ML-r2SCAN predicts that ScCoIr2 (#59) has a predicted band gap of 0.00 eV.

ML-r²SCAN with HSE06's shift gives a-Si–Y–Zr–O (17 at.% Si, 12 at.% Y, 6.4 at.% Zr and 64.7 at.% O) (remark: a learned potential made the glass; this method failed a lab check) a predicted Tauc gap of 5.77 eV.

ML-r2SCAN predicts that Nd3Ga5SiO14 (#143) has an electronic permittivity by r2SCAN of 3.71.

ML-r²SCAN on a learned potential's paths gives V_Pt migration in In2GePt6 (#59) (path: the easiest) a migration barrier of 1.27 eV.

ML-r2SCAN predicts that the (101) ordered InTe0.5Se1.125S0.375 surface (#2) has a surface energy of 0.22 J/m².

ML-HSE06 predicts that Ba2SrB6O12 (#148) has an electronic permittivity of 2.61.

ML-HSE06+SOC gives In0.3125Ga0.6875As0.4375Sb0.5625/In0.625Al0.1875Ga0.1875As0.4375Sb0.5625 on GaAs(001) (remark: this method failed a lab check) a hole barrier from the first layer into the second of 0.01 eV.

ML-HSE06+SOC gives the InSb0.25As0.75–InAs heterointerface on InAs(001) (remark: this method failed a lab check) an electron barrier from the first layer into the second of -0.07 eV.

ML-r²SCAN+rVV10 predicts that Pnma GeS(100) on I4/mmm SrO2(001) (remark: this method failed a lab check) has a work of separation of 0.38 J/m².

ML-r²SCAN+rVV10 predicts that the trigonal SiO2(10-10)/BaBr2(101) interface (remark: this method failed a lab check) has a work of separation of 1.29 J/m².

ML-r²SCAN with hybrid band edges gives amorphous Sc0.6Ga0.4O1.5 on monolayer WSe2 (remark: a learned potential made the glass; this method failed a lab check) an electron barrier of 1.20 eV.

ML-r2SCAN predicts that Hf2Co5CuB2 (#127) has a plasma frequency of 2.38 eV.